Neural-network predictions for real and hypothetical materials (not simulated directly)

* potassium gallium chloride KGaCl3 [P21/c, no. 14]: ML-r2SCAN+rVV10 electron density of states mass 4 m_e